Estimates, from a fitted model

# ML-estimated highest phonon frequency [cm⁻¹]; ML-estimated atomic volume Ω [Å³/atom]; ML-estimated bulk modulus [gigapascals]; ML-estimated room-temperature thermal conductivity [W/(m K)]; ML-estimated Debye temperature [K]
LaAuO2 = 605 18.73 100 5.1 228
Cd11Ge2P10 = 339 22.5 65 2.12 258
NaSrPO4 = 1092 12.79 72 2.03 460
K6MnS3.84Te0.16 = 283 30.1 26 1.48 236
Ag2MoS4Cl5 = 535 23.5 19 0.68 174
ScCuGe2 = 266 16.58 100 25.4 365
Li2DyTeI9 = 254 38.0 13 0.389 119
Zn0.9Co0.1ErO3 = 649 12.24 170 4.18 415
I3LiRb = 218 39.6 11 0.460 110
Sr3MgTa2O9 = 851 12.82 150 2.98 453
K4CdSb2 = 235 43.5 14 1.13 148
NdFe3(AlO3)4 = 796 9.82 220 5.5 678
Ta2PtO6 = 866 11.77 240 7.1 410
Lu2NaO4 = 637 13.42 110 2.72 361
Er0.04O0.96Tb0.96 = 382 14.63 140 15.5 363
Be3As2 = 602 14.31 80 16.2 495
K2NaYF6 = 499 16.41 38 1.97 346
Sr2CaTe4O12 = 781 16.14 49 1.44 287
GdBiCu = 176 23.7 66 2.24 224
monoclinic K9Ta14O35 (No. 13) = 831 14.19 130 11.7 359
Tl3PS3 = 468 26.1 21 0.451 121
Rb10Fe2Si3O14 = 942 18.17 48 1.18 269
BeGeAs2 = 555 19.59 78 37.1 410
AgScSe2 = 246 22.1 61 1.08 216